Values estimated by a neural network for possibly hypothetical materials (not simulated directly).

According to ML-DFT-HSE06, the point defect Ce_Ho in HoCuS₂ in #62 (remark: further charges may be stable; 4f levels left out) has a trap level Et − Ev (+/0) of 0.5 eV. At the ML-DFT-r2SCAN level, Sc₃GaS₆ in #148 shows a lattice contribution to the thermal conductivity at room temperature (directional average, single isotope per element, r2SCAN + BTE) of 2.7 W/m·K. At the ML-DFT-r2SCAN level, NScO₄ in #157 (remark: without LO-TO splitting) shows an ω_max(Γ) of 1472 1/cm. At the ML-r2SCAN+rVV10 level, Ca (111) deposited on NbO (110) (remark: this method failed a lab check) shows a work of separation W_sep of 2.3 J/m2.